| crystal | space group | functional | remark | result |
|---|---|---|---|---|
| Ta4LaSi | #97 | ML-r2SCAN | - | real relative permittivity (n² − k²) at 633 nm 2 |
| Ca8Ga9Ni3Ru4 | #30 | ML-r2SCAN | - | smallest principal plasma frequency 1.5 eV |
| LaAl4Rh2 | #136 | ML-r2SCAN | probably metallic, and in good metals electrons carry most of the heat | κ_min 0.9 W/mK |
| Sr7GaAg4Pd5 | #35 | ML-r2SCAN | - | absorption cross section per particle volume (C_abs/V) for a small sphere immersed in water, 400 to 700 nm 31 μm²/μm³ |
| amorphous Hf79Zr13Te8 oxide | - | ML-r²SCAN with HSE06's shift | a learned potential made the glass; this method failed a lab check | optical constant n at 633 nm 2.11 |
| MgMnF4 | #14 | ML-r²SCAN+U | - | width of the magnon spectrum 3 meV |
| LiMnCuSnSe4 | #121 | ML-r2SCAN | - | zero-point energy 30 meV per atom |
| LuS(100) [Fm-3m]/HfO2(100) [P42/nmc] contact | - | ML-r²SCAN+rVV10 with HSE06 band edges | this method failed a lab check | hole barrier height 5.2 eV |
| Sr2Ru5GeB2 | #127 | ML-r2SCAN | - | R(550 nm) 38 % |
| amorphous P94H6 (2.408 g/cc) | - | ML-r²SCAN+rVV10 | a learned potential made the glass | average bond length 2.28 Å |
| KLiMnTe2 | #119 | ML-r2SCAN | - | energy separation to the next valence band of the same spin 0.11 eV |
| ZrTi12BiAuC10 | #123 | ML-r2SCAN | - | longitudinal wave velocity 7.2 km s⁻¹ |